Machine-learning estimates, not calculations

crystal  functional  remark  interfacial work of separation [J m-2]
dimolybdenum nitride (100)–iridium(001) interface  surrogate r2SCAN+rVV10  this method has passed no lab check, and failed one on pairs that react  4.75
cubic niobium-tin(110) on orthorhombic Sr3GeO(100)  surrogate r2SCAN+rVV10  this method failed a lab check: work of separation  1.9
hexagonal AuSn(10-10) on tetragonal dizirconium silicide (101)  surrogate r2SCAN+rVV10  -  2.66
Pnma Ba3GeO(010) on R-3m NaInS2(10-14)  surrogate r2SCAN+rVV10  -  0.7
titanium disilicide (111) [Fddd] on cubic silicon(100)  surrogate r2SCAN+rVV10  this method failed a lab check: work of separation  2.02
trigonal ditantalum nitride (10-10) on tetragonal iron platinum (101)  surrogate r2SCAN+rVV10  -  4.06
cubic scandium dodecaboride (110) on orthorhombic vanadium monoboride (010)  surrogate r2SCAN+rVV10  -  5.78
Pnma ZrGe(110) on P63mc ZnO(10-10)  surrogate r2SCAN+rVV10  this method failed a lab check: work of separation  1.76
cubic LuRh2(100) on cubic lutetium titanate (100)  surrogate r2SCAN+rVV10  this method failed a lab check: work of separation  2.69
tetragonal MnIr(110) on cubic sodium telluride (110)  surrogate r2SCAN+rVV10  this method failed a lab check: work of separation  1.23
hexagonal magnesium diboride (0001) on hexagonal yttrium disilicide (10-11)  surrogate r2SCAN+rVV10  -  3.07
Fm-3m Yb(111) on Fd-3m ScNi2(100)  surrogate r2SCAN+rVV10  -  2.54
Li-ended lithium aluminate (101)–indium(101) interface  surrogate r2SCAN+rVV10  this method failed a lab check: a work of adhesion's change between two substrates  0.5
I-43d Y2C3(100) on I-4 Cu2ZnGeTe4(001)  surrogate r2SCAN+rVV10  this method failed a lab check: work of separation  2.23
Cmc21 MoP2(021) on P63/mmc Ti2GaC(10-10)  surrogate r2SCAN+rVV10  -  1.94
cubic niobium nitride (100) on tetragonal PdHg(111)  surrogate r2SCAN+rVV10  -  1.76
cubic niobium carbide (100) on orthorhombic KAs(001)  surrogate r2SCAN+rVV10  this method failed a lab check: work of separation  0.47
orthorhombic dinickel silicide (100) on cubic LuPd(100)  surrogate r2SCAN+rVV10  -  4.2
Cmcm SrSn(010) on F-43m AlAs(110)  surrogate r2SCAN+rVV10  this method failed a lab check: work of separation  0.68
trigonal titanium ditelluride (0001) on cubic HoRh(111)  surrogate r2SCAN+rVV10  -  1.6
cubic V3Ge(110) on cubic MgAu(110)  surrogate r2SCAN+rVV10  -  2.89
cubic niobium nitride (100) on orthorhombic copper antimony disulfide (001)  surrogate r2SCAN+rVV10  this method failed a lab check: work of separation  1.24
hexagonal BaAg5(10-10) on cubic ThRh3(100)  surrogate r2SCAN+rVV10  -  2.68
P-3m1 TiSe2(0001) on P63/mmc LiO(10-12)  surrogate r2SCAN+rVV10  this method failed a lab check: work of separation  0.49